Surrogate-model predictions

crystal & functional & remark & work of separation W_sep [J m-2] \\
\hline
Fm-3m Ir2P(111) on P-3m1 MgAl2C2(0001) & surrogate r²SCAN+rVV10 & this method failed a lab check: work of separation & 2.32 \\
Fd-3m ZnAl2O4(100) on R-3m LiCoO2(10-14) & surrogate r²SCAN+rVV10 & - & 2.13 \\
film of rhombohedral Zr3O (11-23) on hexagonal Pm (0001) & surrogate r²SCAN+rVV10 & - & 2.67 \\
film of cubic RuAl (110) on MAX-phase Zr2InN (0001) & surrogate r²SCAN+rVV10 & - & 4.77 \\
film of trigonal SiTe2 (0001) on MAX-phase Ti2GaN (0001) & surrogate r²SCAN+rVV10 & - & 3.53 \\
film of cubic NiAl (110) on tetragonal Mn2Au (001) & surrogate r²SCAN+rVV10 & - & 2.84 \\
Cmcm Zr3AlN(010) on Fd-3m Si(111) & surrogate r²SCAN+rVV10 & this method failed a lab check: work of separation & 3.81 \\
W (110)/Zr-terminated aluminium diboride-structured ZrB2 (0001) interface & surrogate r²SCAN+rVV10 & this method has passed no lab check, and failed one on pairs that react & 4.96 \\
P63mc GaN(10-10) on P21/c Mg3P2O8(011) & surrogate r²SCAN+rVV10 & - & 0.95 \\
film of monoclinic Ni5Ge3 (100) on tetragonal BaTiO3 (100) & surrogate r²SCAN+rVV10 & this method failed a lab check: work of separation & 1.78 \\
film of hexagonal Ru (0001) on orthorhombic Gd3GaO6 (110) & surrogate r²SCAN+rVV10 & this method failed a lab check: work of separation & 1.44 \\
Cu (001)/scheelite-structured SrMoO4 (112) interface & surrogate r²SCAN+rVV10 & this method failed a lab check: a work of adhesion's change between two substrates & 0.83 \\